Surrogate-model predictions

film of tetragonal Ta2Ni (110) on tetragonal MoO2 (101) by ML-estimated r²SCAN+rVV10 => ideal work of separation 4.3 J/m^2
film of cubic Ir (111) on orthorhombic Ag2BaSnS4 (001) by ML-estimated r²SCAN+rVV10 (remark: this method failed a lab check: work of separation) => ideal work of separation 1.9 J/m^2
film of tetragonal TiAl (001) on hexagonal TaSi2 (0001) by ML-estimated r²SCAN+rVV10 => ideal work of separation 4.9 J/m^2
Fm-3m Rb2Se(110) on F-43m ZnSe(110) by ML-estimated r²SCAN+rVV10 => ideal work of separation 0.6 J/m^2